Calculated results with some random noise added

Compound & Symmetry & Case & Functional & Remark & Result \\
\hline
2H-WS2 & - & complex of Re substituting for W and one C atom in place of a host S atom at nearest-neighbour separation & approximate HSE06 & the donor level of Re_W is probably too deep & Fermi-level-dependent binding energy at the valence band's top 0.01 eV \\
HfSiO4 & I41/amd & F(i) carrying total charge +1, zircon-type & approximate r2SCAN & - & activation energy for migration (along [1 0 0]) 1.79 eV \\
α-quartz SiO2 & P3221 & single C atom replacing O with Ge on the Si sublattice as its nearest neighbour & approximate HSE06 & C_O–Ge_Si can rearrange into a lower defect & energy released by the reaction C_O(-2) + Ge_Si(0) → C_O–Ge_Si(-2) 1.07 eV \\
Hf0.5Zr0.5O2 in hafnia's polar orthorhombic form, with Hf and Zr in alternate (001) planes & - & Al on Zr's site next to Si on Hf's site & approximate HSE06 & some electrons of Al_Zr–Si_Hf(-2) may be the host's own & transition level for -1/-2 relative to the VBM 4.71 eV \\
corundum (Al2O3) & - & yttrium in place of one aluminum atom & approximate HSE06 & - & charge transition level (+1/0) below the conduction band minimum 7.26 eV \\
β-Si3N4 & - & vacancy of N next to a vacancy of Si & approximate HSE06 & - & position of the -1/-3 level above the VBM 2.63 eV \\
crystalline InGaZnO4, with Ga and Zn ordered in rows & - & 1NN complex of Zn substituting for Ga with one Zn atom in place of a host Ga atom & approximate HSE06 & - & stabilization energy of the pair in Zn_Ga(-1) + Zn_Ga(0) → Zn_Ga–Zn_Ga(-1) -0.43 eV \\
silicon & - & As_Si-Cl_i pair & approximate HSE06 & - & pair binding energy (As_Si(+1) + Cl_i(+1) → As_Si–Cl_i(+2)) -0.2 eV \\
bulk 2H-MoS2 & - & C on S's site next to Ti on Mo's site & approximate HSE06 & - & binding energy (positive if they attract) (C_S(0) + Ti_Mo(-2) → C_S–Ti_Mo(-2)) -0.35 eV \\
tetragonal SrTiO3 & I4/mcm & nearest-neighbour configuration of the O vacancy and the Al-on-Ti substitution & approximate HSE06 & sensitive to the host's soft mode; the perfect host can distort, which the reference lacks & binding energy of the pair in charge state +1 0.67 eV \\
monoclinic HfO2 & - & Y_Hf substitutional defect and the S-on-O substitution on neighbouring sites & approximate HSE06 & S_O–Y_Hf(+7) may not be converged; the host may rearrange around S_O–Y_Hf(+5); S_O–Y_Hf(+5) may not be converged; a level of S_O–Y_Hf may be missing & +7/+5 level relative to the VBM 0.08 eV \\
wurtzite GaN & - & Si on Ga's site next to Si on Ga's site & approximate HSE06 & - & association energy for Si_Ga(+1) + Si_Ga(+1) → Si_Ga–Si_Ga(+2) -0.52 eV \\
zinc-blende InP & - & complex of P occupying one In site and the Cd-on-In substitution at nearest-neighbour separation & approximate HSE06 & - & transition level above valence band (+1/0) 1.58 eV \\
Y2O3 & Ia-3 & K atom at an interstitial site carrying total charge +1, bixbyite & approximate r2SCAN & - & diffusion barrier (in all three dimensions) 1.82 eV \\
hexagonal BN & - & Si replacing a B atom paired with Si on the B site & approximate HSE06 & - & neutral complex dissociation energy 1.05 eV \\
zinc-blende BAs & - & Be on B's site next to Si on As's site & approximate HSE06 & - & transition level above valence band (-1/-2) 1.13 eV \\
monoclinic Ga2O3 & - & Ca_Ga-Zr_Ga complex & approximate HSE06 & - & binding energy (positive if they attract) (Ca_Ga(0) + Zr_Ga(+1) → Ca_Ga–Zr_Ga(+1)) 0.02 eV \\
wurtzite ZnO & P63mc & S_O-V_O pair & approximate HSE06 & - & binding energy, neutral complex from neutral partners -0.07 eV \\
bixbyite Sc2O3 & - & F at a site normally held by O immediately neighbouring one N atom in place of a host O atom & approximate HSE06 & - & +2/+1 charge-state transition energy above the VBM 1.62 eV \\